formula; space group; theory; colour CIELAB (L*)
Hf3TaO2P2; P2/m; ML-r2SCAN; 74.8
Mg-Al-Ga compound Mg2Al3Ga2; P-1; ML-r2SCAN; 90.3
Mn3VSe4O4; P2/m; ML-r2SCAN+rVV10; 66.6
Bi-Sc-Ir-Ga compound BiScIrGa; I-4m2; ML-r2SCAN; 78.1
Ba2MgGa4Ge3; P-4m2; ML-r2SCAN; 80.4
barium zirconium copper phosphide Ba5Zr6CuP3; P-62m; ML-r2SCAN; 73.6
chromium iridium telluride Cr2IrTe2; Ibam; ML-r2SCAN; 72.1
magnesium palladium antimonide Mg4Pd15Sb; P4/mmm; ML-r2SCAN; 82.0
Y5RhGe2; P-4m2; ML-r2SCAN; 74.0
Cr-Ga-Co-Sn compound CrGa2Co5Sn2; P4/mmm; ML-r2SCAN; 75.6
Y3Sc8Sn4Te5S10; I4/mmm; ML-r2SCAN; 65.0
Mg2Pd6SnSb; C2/m; ML-r2SCAN; 78.5
Mn-Zn compound Mn4Zn5; I4/mmm; ML-r2SCAN; 77.9
manganese palladium germanide MnPdGe; P-62m; ML-r2SCAN; 76.1
Sc4MgRh3; R-3m; ML-r2SCAN; 72.1
Nb-V-Fe-Au compound Nb4V3Fe2Au3; Pm; ML-r2SCAN; 81.1